Compound, Space group, Method, Refractive index n (λ = 589 nm)
CsAtCl2, No. 166, ML-r2SCAN+rVV10 shifted to the HSE06 gap, 1.9
C10H10I6OZr, No. 2, ML-r2SCAN+rVV10 shifted to the HSE06 gap, 2.2
ordered Mg0.5Zn0.5Te, No. 115, ML-r2SCAN shifted to the HSE06 gap, 2.7
Ba6Nb2Hg3Pt3Se14, No. 102, ML-r2SCAN shifted to the HSE06 gap, 3.4
AgAlCS4, No. 11, ML-r2SCAN shifted to the HSE06 gap, 2.4
Rb2KAuBr6, No. 63, ML-r2SCAN+rVV10 shifted to the HSE06 gap, 2.2
Mg2CuTeO6, C2/c, ML-r2SCAN+U shifted to the HSE06 gap, 1.8
GeY2F8, No. 12, ML-r2SCAN+U shifted to the HSE06 gap, 1.7
LiBiTiO4, No. 13, ML-r2SCAN+rVV10 shifted to the HSE06 gap, 2.3
Ba2La2PbAu2O10, No. 31, ML-r2SCAN shifted to the HSE06 gap, 2.3
Sr6V3Hg2P9O40, No. 6, ML-r2SCAN shifted to the HSE06 gap, 1.9
ScPS, No. 62, ML-r2SCAN shifted to the HSE06 gap, 4.0
K3Cr3Ag3TeO16, Pc, ML-r2SCAN shifted to the HSE06 gap, 2.3
ordered Mg0.5Hg0.5GeP2, No. 150, ML-r2SCAN+rVV10 shifted to the HSE06 gap, 3.9
K5Ga3F14, P4/mnc, ML-r2SCAN+U shifted to the HSE06 gap, 1.4
Rb2NbBr5Cl, No. 107, ML-r2SCAN+rVV10 shifted to the HSE06 gap, 2.0